Estimates for ideal, clean interfaces

tetragonal In(001) on an orthorhombic ScSi(010) substrate
functional: estimated r²SCAN+rVV10
work of separation: 1.47 J/m²

rhombohedral Ca2AsI(0001) on a cubic CeO2(111) substrate
functional: estimated r²SCAN+rVV10
work of separation: 0.17 J/m²

P6/mmm LaCu2(10-11) on I41/amd WB(112)
functional: estimated r²SCAN+rVV10
work of separation: 2.99 J/m²

cubic LiZn(110) on an orthorhombic BaCeO3(001) substrate
functional: estimated r²SCAN+rVV10
remark: this method failed a lab check: work of separation
work of separation: 1.48 J/m²

CaMoO4(001) with a Bi(0001) overlayer
functional: estimated r²SCAN+rVV10
remark: this method failed a lab check: a work of adhesion's change between two substrates
work of separation: 0.27 J/m²

TaN(10-10) (P-6m2) on a cubic Pd3Sn(111) substrate
functional: estimated r²SCAN+rVV10
work of separation: 1.59 J/m²

cubic Pd(100) on a cubic CuCl(100) substrate
functional: estimated r²SCAN+rVV10
remark: this method failed a lab check: work of separation
work of separation: 1.63 J/m²

Ag(001) on ZrSi2(001) (C49 structure)
functional: estimated r²SCAN+rVV10
remark: this method has passed no lab check, and failed one on pairs that react
work of separation: 2.08 J/m²

Al(111) on W-ended WC(0001) (tungsten carbide structure)
functional: estimated r²SCAN+rVV10
remark: this method has passed no lab check, and failed one on pairs that react
work of separation: 4.39 J/m²

Pnma ZrPtGe(100) on P4/mmm FeNi(001)
functional: estimated r²SCAN+rVV10
work of separation: 3.51 J/m²

tetragonal TaO2(100) on a cubic Mo3Ge(110) substrate
functional: estimated r²SCAN+rVV10
work of separation: 2.46 J/m²

tetragonal MnO2(110) on a cubic InP(100) substrate
functional: estimated r²SCAN+rVV10
work of separation: 1.45 J/m²

tetragonal NbAs(103) on an orthorhombic Ti6Ge5(010) substrate
functional: estimated r²SCAN+rVV10
work of separation: 2.57 J/m²

tetragonal Mn3Ga(001) on a cubic LiGa(111) substrate
functional: estimated r²SCAN+rVV10
work of separation: 1.94 J/m²

orthorhombic Sc2Te3(001) on a cubic IrP3(110) substrate
functional: estimated r²SCAN+rVV10
work of separation: 1.46 J/m²

cubic Co2MnSi(111) on a hexagonal YSF(0001) substrate
functional: estimated r²SCAN+rVV10
remark: this method failed a lab check: work of separation
work of separation: 1.28 J/m²

cubic BaO(100) on a tetragonal Cu2ZnSnS4(001) substrate
functional: estimated r²SCAN+rVV10
work of separation: 1.19 J/m²

cubic NdTe(100) on a cubic SrTiO3(100) substrate
functional: estimated r²SCAN+rVV10
remark: this method failed a lab check: work of separation
work of separation: 1.16 J/m²

Pm-3m MgAu(110) on P63mc CdS(11-20)
functional: estimated r²SCAN+rVV10
remark: this method failed a lab check: work of separation
work of separation: 0.92 J/m²

cubic Pd(111) on an orthorhombic TaB(001) substrate
functional: estimated r²SCAN+rVV10
work of separation: 4.8 J/m²

hexagonal HfB2(10-11) on a hexagonal MoP(0001) substrate
functional: estimated r²SCAN+rVV10
work of separation: 4.78 J/m²

cubic FeCo(110) on an orthorhombic YScO3(100) substrate
functional: estimated r²SCAN+rVV10
remark: this method failed a lab check: work of separation
work of separation: 1.61 J/m²

cubic ScNi2(100) on a cubic Pt(100) substrate
functional: estimated r²SCAN+rVV10
work of separation: 5.59 J/m²

TaB(101) with a Cd(0001) overlayer
functional: estimated r²SCAN+rVV10
remark: this method has passed no lab check, and failed one on pairs that react
work of separation: 2.22 J/m²

monoclinic MoO2(10-1) on a cubic NiMnSb(111) substrate
functional: estimated r²SCAN+rVV10
work of separation: 2.23 J/m²

cubic Al(100) on a cubic Pt(111) substrate
functional: estimated r²SCAN+rVV10
work of separation: 4.98 J/m²

hexagonal PdTe(0001) on a monoclinic Hf2Te(001) substrate
functional: estimated r²SCAN+rVV10
work of separation: 1.5 J/m²

orthorhombic YGe(010) on a cubic ScPd3(110) substrate
functional: estimated r²SCAN+rVV10
work of separation: 3.46 J/m²

orthorhombic PtSi(011) on a cubic SrTl(100) substrate
functional: estimated r²SCAN+rVV10
work of separation: 2.1 J/m²

I41md NbAs(103) on P63mc PbI2(0001)
functional: estimated r²SCAN+rVV10
remark: this method failed a lab check: work of separation
work of separation: 0.31 J/m²

MgTiO3(10−14) with a Re(0001) overlayer
functional: estimated r²SCAN+rVV10
remark: this method failed a lab check: a work of adhesion's change between two substrates
work of separation: 1.42 J/m²

SrF2(110) with a Pt3Sn(111) overlayer
functional: estimated r²SCAN+rVV10
remark: this method failed a lab check: a work of adhesion's change between two substrates
work of separation: 0.51 J/m²